Neural-network predictions for materials that may not exist

Calculations on R-3m Sb2Te3(0001) on P-1 In4Sn3O12(01-1) with ML-r2SCAN+rVV10 with HSE06 band edges yield a valence band offset Ev(Sb2Te3) − Ev(In4Sn3O12) of 2.76 eV.

With ML-r2SCAN+rVV10 with HSE06 band edges, we obtain for Pmc21 InGaN2(010) [wurtzite (10-10)] on C2/m Lu2Si2O7(110) a valence band offset Ev(InGaN2) − Ev(Lu2Si2O7) of 2.29 eV.

Calculations on the cubic OsSi(100)/antiferroelectric PbZrO3(011) heterointerface with ML-r2SCAN+rVV10 with HSE06 band edges yield a valence band offset Ev(OsSi) − Ev(PbZrO3) of 2.10 eV.

Calculations on I23 Bi12SiO20(110) on R-3m Sb2Te3(0001) with ML-r2SCAN+rVV10 with HSE06 band edges yield a valence band offset Ev(Bi12SiO20) − Ev(Sb2Te3) of -1.38 eV.

Calculations on the pyroxene-type BiGaO3(100)/trigonal GaPO4(0001) heterointerface, fit 2 with ML-r2SCAN+rVV10 with HSE06 band edges yield a valence band offset Ev(BiGaO3) − Ev(GaPO4) of 1.84 eV.

Calculations on the trigonal SrZn2P2(10-11)/tetragonal Zr3GeO8(001) heterointerface, fit 2 with ML-r2SCAN+rVV10 with HSE06 band edges yield a valence band offset Ev(SrZn2P2) − Ev(Zr3GeO8) of 4.42 eV.

With ML-r2SCAN+rVV10 with HSE06 band edges, we obtain for the cubic Ca3SnO(110)/orthorhombic BaZnF4(010) heterointerface a valence band offset Ev(Ca3SnO) − Ev(BaZnF4) of 6.68 eV.

With ML-r2SCAN+rVV10 with HSE06 band edges, we obtain for the tetragonal CaO2(001)/orthorhombic InI(001) heterointerface a valence band offset Ev(CaO2) − Ev(InI) of -1.79 eV.

Calculations on the B3 BeTe(110)/cubic AgSbF6(100) heterointerface with ML-r2SCAN+rVV10 with HSE06 band edges yield a valence band offset Ev(BeTe) − Ev(AgSbF6) of 2.79 eV.

Calculations on the cubic NaBr(100)/olivine-type BeAl2O4(101) heterointerface with ML-r2SCAN+rVV10 with HSE06 band edges yield a valence band offset Ev(NaBr) − Ev(BeAl2O4) of 0.96 eV.

Calculations on the orthorhombic GeSe(100)/rhombohedral RbSmS2(10-11) heterointerface with ML-r2SCAN+rVV10 with HSE06 band edges (remark: 4f levels left out) yield a valence band offset Ev(GeSe) − Ev(RbSmS2) of 1.42 eV.

With ML-r2SCAN+rVV10 with HSE06 band edges, we obtain for the orthorhombic CaCl2(100)/cubic GeTe(110) heterointerface a valence band offset Ev(CaCl2) − Ev(GeTe) of -3.92 eV.

Calculations on the trigonal SiO2(10-10)/rhombohedral CuInO2(01-12) heterointerface with ML-r2SCAN+rVV10 with HSE06 band edges yield a valence band offset Ev(SiO2) − Ev(CuInO2) of -2.97 eV.

Calculations on the rhombohedral YOF(0001)/ferroelectric orthorhombic HfO2(100) heterointerface with ML-r2SCAN+rVV10 with HSE06 band edges yield a valence band offset Ev(YOF) − Ev(HfO2) of 0.28 eV.

With ML-r2SCAN+rVV10 with HSE06 band edges, we obtain for the cubic GaP(110)/scheelite HfGeO4(001) heterointerface a valence band offset Ev(GaP) − Ev(HfGeO4) of 3.54 eV.

Calculations on P63/mmc MgMoN2(10-14) on Pmc21 InGaN2(100) [wurtzite (11-20)], fit 2 with ML-r2SCAN+rVV10 with HSE06 band edges yield a valence band offset Ev(MgMoN2) − Ev(InGaN2) of 1.65 eV.

With ML-r2SCAN+rVV10 with HSE06 band edges, we obtain for the orthorhombic YF3(010)/cubic SrTiO3(100) heterointerface a valence band offset Ev(YF3) − Ev(SrTiO3) of -3.36 eV.

With ML-r2SCAN+rVV10 with HSE06 band edges, we obtain for F-43m GaP(110) on F-43m ScPdSb(110) a valence band offset Ev(GaP) − Ev(ScPdSb) of -1.09 eV.

Calculations on the tetragonal GeO2(110)/hexagonal SrIn2P2(10-10) heterointerface with ML-r2SCAN+rVV10 with HSE06 band edges yield a valence band offset Ev(GeO2) − Ev(SrIn2P2) of -3.96 eV.

With ML-r2SCAN+rVV10 with HSE06 band edges, we obtain for the tetragonal ZnF2(100)/cubic Rb2S(110) heterointerface a valence band offset Ev(ZnF2) − Ev(Rb2S) of -3.48 eV.

Calculations on the cubic CaO(100)/rhombohedral KLuS2(0001) heterointerface with ML-r2SCAN+rVV10 with HSE06 band edges yield a valence band offset Ev(CaO) − Ev(KLuS2) of -2.56 eV.

With ML-r2SCAN+rVV10 with HSE06 band edges, we obtain for the cubic RuSe2(100)/spinel ZnCr2O4(110) heterointerface a valence band offset Ev(RuSe2) − Ev(ZnCr2O4) of 0.70 eV.

Calculations on Fm-3m RbF(100) on Pbcn CaB2O4(001) with ML-r2SCAN+rVV10 with HSE06 band edges yield a valence band offset Ev(RbF) − Ev(CaB2O4) of -1.36 eV.

Calculations on the tetragonal Pb2ZrTiO6(110) [perovskite (100)]/orthorhombic BaZnF4(010) heterointerface with ML-r2SCAN+rVV10 with HSE06 band edges yield a valence band offset Ev(Pb2ZrTiO6) − Ev(BaZnF4) of 3.46 eV.

With ML-r2SCAN+rVV10 with HSE06 band edges, we obtain for I4/mcm Ba3TiS5(001) on F-43m SiC(110) a valence band offset Ev(Ba3TiS5) − Ev(SiC) of 0.61 eV.

Calculations on the cubic NaCl(100)/cubic Si(111) heterointerface with ML-r2SCAN+rVV10 with HSE06 band edges yield a valence band offset Ev(NaCl) − Ev(Si) of -4.07 eV.

Calculations on the hexagonal GaS(0001)/tetragonal CuGaS2(101) heterointerface, fit 2 with ML-r2SCAN+rVV10 with HSE06 band edges yield a valence band offset Ev(GaS) − Ev(CuGaS2) of -0.57 eV.

With ML-r2SCAN+rVV10 with HSE06 band edges, we obtain for Pbcn AlTaO4(010) on I41/amd TbPO4(100) (remark: 4f levels left out) a valence band offset Ev(AlTaO4) − Ev(TbPO4) of 0.84 eV.

Calculations on the monoclinic Ta2O5(100)/trigonal SiO2(10-10) heterointerface, fit 2 with ML-r2SCAN+rVV10 with HSE06 band edges yield a valence band offset Ev(Ta2O5) − Ev(SiO2) of 1.12 eV.

Calculations on Pnma Sr2Si(001) on F-43m YPtSb(110), fit 2 with ML-r2SCAN+rVV10 with HSE06 band edges yield a valence band offset Ev(Sr2Si) − Ev(YPtSb) of -0.58 eV.

With ML-r2SCAN+rVV10 with HSE06 band edges, we obtain for Pn-3m Cu2O(111) on R-3c Al2O3(0001), fit 2 a valence band offset Ev(Cu2O) − Ev(Al2O3) of 2.35 eV.

With ML-r2SCAN+rVV10 with HSE06 band edges, we obtain for the double perovskite Ca3WO6(010)/orthorhombic La3TaO7(100) heterointerface, fit 2 a valence band offset Ev(Ca3WO6) − Ev(La3TaO7) of -1.22 eV.